Machine-learning estimates for real and hypothetical materials (not calculations)

When Ni5As3 (space group P-421m) is calculated with ML-r2SCAN meta-GGA, the estimated E_gap is 0.00 eV.

When a substitutional vanadium impurity at the Al site in ordered AlAs0.5P0.5 (space group P-4m2, #115) is calculated with ML-HSE06 hybrid DFT (remark: further charges may be stable), the trap level E_t − E_v (0/−) is 1.74 eV.